crystal	method	remark	conduction band offset Ec(second layer) − Ec(first layer) [eV]
MgS0.5Se0.4375Te0.0625/AlAs1−xPx (x = 0.9375) heterostructure, coherently strained to (001)-oriented GaAs	ML-HSE06+SOC	this method failed a lab check	-0.58
GaAs/GaAs1−xPx (x = 0.3125) heterostructure, coherently strained to (001)-oriented InP	ML-HSE06+SOC	this method failed a lab check	0.16
GaAs1−xSbx (x = 0.625)/GaAs heterostructure, coherently strained to (110)-oriented InP	ML-HSE06+SOC	this method failed a lab check	-0.51
In0.125Ga0.875As0.6875P0.3125/Al0.5625Ga0.4375As0.8125Sb0.1875 on GaAs(001)	ML-HSE06+SOC	this method failed a lab check	0.23
Cd0.5625Mg0.4375Se0.75Te0.25/InxAl1−xAs (x = 0.5625) heterostructure, coherently strained to (001)-oriented InP	ML-HSE06+SOC	this method failed a lab check	0.01
AlxGa1−xP (x = 0.6875)/Al0.875Ga0.125As0.75Sb0.25 heterostructure, coherently strained to (001)-oriented GaAs	ML-HSE06+SOC	this method failed a lab check	0.30
AlxGa1−xAs (x = 0.25)/AlxGa1−xAs (x = 0.375) heterostructure, coherently strained to (001)-oriented Ge	ML-HSE06+SOC	this method failed a lab check	0.11
InP/InP1−xSbx (x = 0.4375) heterostructure, coherently strained to (001)-oriented AlAs0.875P0.125	ML-HSE06+SOC	this method failed a lab check	-0.13
Hg0.5Zn0.5Se/GaAs0.0625Sb0.9375 on GaAs(110)	ML-HSE06+SOC	this method failed a lab check	0.69
InxGa1−xAs (x = 0.9375)/Al0.875Ga0.125P0.0625Sb0.9375 heterostructure, coherently strained to (001)-oriented GaSb	ML-HSE06+SOC	this method failed a lab check	1.37
GaAs1−xPx (x = 0.625)/AlP1−xSbx (x = 0.125) heterostructure, coherently strained to (001)-oriented GaAs	ML-HSE06+SOC	this method failed a lab check	-0.47
In0.8125Al0.125Ga0.0625As/Zn0.3125Cd0.6875Se on InP(110)	ML-HSE06+SOC	this method failed a lab check	0.05
AlAs0.9375Sb0.0625/ZnSe0.75Te0.25 on GaAs(001)	ML-HSE06+SOC	this method failed a lab check	-0.04
HgxCd1−xS (x = 0.4375)/Zn0.6875Cd0.3125Se0.75Te0.25 heterostructure, coherently strained to (001)-oriented GaAs	ML-HSE06+SOC	this method failed a lab check	1.07
InxAl1−xSb (x = 0.1875)/AlSb heterostructure, coherently strained to (001)-oriented InP	ML-HSE06+SOC	this method failed a lab check	0.01
In0.4375Al0.375Ga0.1875As/Ge heterostructure, coherently strained to (110)-oriented GaAs	ML-HSE06+SOC	this method failed a lab check	-0.03